Q: What does ML-DFT-r2SCAN give for InLaF6 (Fm-3m)?
A: The hole mass is 3.8 m_e.

Q: What does ML-DFT-r2SCAN give for melt-quenched amorphous ZrAlON (26.8 at.% Zr, 10.9 at.% Al, 46.7 at.% O and 15.6 at.% N) (remark: a learned potential made the glass)?
A: The static dielectric constant is 22.1.

Q: What does ML-DFT-r2SCAN give for the (201) face of MoTa5 (C2/m)?
A: The surface energy is 2.86 J/m2.

Q: What does ML-r²SCAN+rVV10 give for Hg3Zn2Mg4Te9 (I4/m)?
A: The formation energy is -0.58 eV/atom.

Q: What does ML-r²SCAN with HSE06 band edges give for an O interstitial in zirconium titanate (P-1) (growth conditions giving the lowest defect formation energy) (remark: further charges may be stable)?
A: The formation energy with Fermi level in mid gap is 2.43 eV.

Task: estimate the ML-r²SCAN+rVV10 result for a Rh(111)/Mo2N(101) (anti-anatase type) stack (remark: this method failed a lab check).
Answer: work of separation 4.04 J/m²

Task: estimate the ML-r²SCAN+rVV10 result for melt-quenched amorphous W-Ti-O (cation ratio W:Ti = 78:22) (remark: a learned potential made the glass).
Answer: formation energy -2.41 eV/atom

Task: estimate the ML-DFT-PBEsol result for yttrium monocarbide (Pna21).
Answer: resistivity at 300 K 112 μΩ cm

Q: What does ML-r²SCAN+rVV10 give for C16H11F3O (P-1)?
A: The electron effective mass is 6.7 m_e.

Q: What does ML-DFT-r2SCAN give for the (311) face of WPt3Ta4Si16 (P222)?
A: The surface energy is 1.67 J/m2.

Task: estimate the ML-DFT-r2SCAN result for Tl4Sr8FeNb10ReO40 (P4/m).
Answer: electronic permittivity by r2SCAN 5.49

Q: What does ML-HSE06 + spin-orbit coupling give for In0.4375Al0.5625As0.875P0.125/ZnS0.25Se0.25Te0.5 on InAs(110) (remark: this method failed a lab check)?
A: The hole barrier from the first layer into the second is 0.16 eV.